Approximate values from a learned model for possibly hypothetical materials (not simulated directly)

* Sc2MgGe3 (Pnma), (100) surface: ML-r2SCAN work function 4.10 eV
* cubic ZnS(110)/hexagonal WSe2(0001) heterointerface: ML-r2SCAN+rVV10 with HSE06 band edges valence offset (film less substrate) -1.64 eV
* Sm deposited on ZnO(10-10): ML-r2SCAN interface energy -6.83 J/m²
* Zr2Zn2Sn (C2/m): ML-r2SCAN bulk modulus 112 GPa
* amorphous Zn0.6Lu0.4O0.73N0.31 on 4H-SiC: ML-r2SCAN with hybrid band edges (remark: a learned potential made the glass; this method failed a lab check) electron barrier -1.21 eV
* interface of GaAsSb (Sb fraction 0.25) with GaAsP (P fraction 0.1875), pseudomorphic on InAs0.25P0.75(001): ML-HSE06 + spin-orbit coupling (remark: this method failed a lab check) electron barrier from the first layer into the second 0.05 eV
* Cu2HgSiSe3S (Cm), Ta on Cu's site, in the growth that favours it most: ML-r2SCAN with HSE06 band edges (remark: further charges may be stable) formation energy with Fermi level in mid gap 2.96 eV
* Bi4PbSe7 (P-3m1): ML-HSE06 predicted band gap 0.82 eV